According to ML-r2SCAN meta-GGA, Sr2ZnAsP [Cmc21] has a high-frequency relative permittivity of 8.6.
According to ML-HSE06 hybrid DFT, PdSe2O5 [C2/c] has a high-frequency relative permittivity of 3.85.
At the ML-HSE06 hybrid DFT level, FeTiWO6 [P42nm] shows a high-frequency relative permittivity of 6.07.
At the ML-r2SCAN meta-GGA level, RbPrCdSe3 [Cmcm] shows a r2SCAN electronic dielectric constant of 5.17.
At the ML-HSE06 hybrid DFT level, CsHS2O6F2 [C2/c] shows a high-frequency relative permittivity of 2.09.
According to ML-HSE06 hybrid DFT, La2HfZrTaSbO12 [P-31c] has a high-frequency relative permittivity of 3.88.
According to ML-r2SCAN meta-GGA, La2PdPtO6 [C2/m] has a r2SCAN electronic dielectric constant of 6.58.
At the ML-HSE06 hybrid DFT level, RbBe3S2 [C2/m] shows a high-frequency relative permittivity of 4.89.
At the ML-r2SCAN meta-GGA level, YCdInS4 [Imma] shows a high-frequency relative permittivity of 6.13.
According to ML-HSE06 hybrid DFT, Cu2Co(AsO4)2 [P-1] has a high-frequency relative permittivity of 3.62.
At the ML-HSE06 hybrid DFT level, Cd3Se2S [Cc] shows a high-frequency relative permittivity of 5.78.
According to ML-r2SCAN meta-GGA, Mg7HgCd8Te8Se8 [P1] has a r2SCAN electronic dielectric constant of 6.08.